A fitted model's guesses for known or invented materials (not first-principles results).

Calculations on the La–Si antisite pair in La₅Si₃ in P6₃/mcm (charge: 0) with ML-r2SCAN yield a ΔE for site exchange of a nearby atom pair of 3.26 eV.
With ML-HSE06, we obtain for YLa₃Ba₂O₈ in I4̄2m an estimated band gap of 4.68 eV.
With ML-r2SCAN with HSE06 band edges, we obtain for an IrSi/diamond(110) Schottky contact (remark: this method failed a lab check) an n-type SBH of 4.54 eV.
With ML-r2SCAN+rVV10 with HSE06 band edges, we obtain for monolayer WSi2N4 on TaC(100) (remark: this method failed a lab check) an n-type SBH of 0.39 eV.